ML estimates for real and hypothetical materials:

Calculations on Ta3Cr in Pm-3n with ML-r2SCAN meta-GGA yield a reflectance (633 nm) of 64 %.

With ML-r2SCAN meta-GGA, we obtain for tetragonal Ca-Mg-Ga-Pd compound Ca<sub>5</sub>Mg<sub>5</sub>Ga<sub>6</sub>Pd<sub>4</sub> in P4/mmm a reflectance (633 nm) of 67 %.

Calculations on orthorhombic Bi-Ni-Pd compound Bi<sub>6</sub>Ni<sub>2</sub>Pd in Immm with ML-r2SCAN meta-GGA yield a reflectance (633 nm) of 65 %.

Calculations on tetragonal Y-Zr-Sc-Ni compound Y<sub>20</sub>Zr<sub>3</sub>ScNi<sub>24</sub> in P4/mmm with ML-r2SCAN meta-GGA yield a reflectance (633 nm) of 44 %.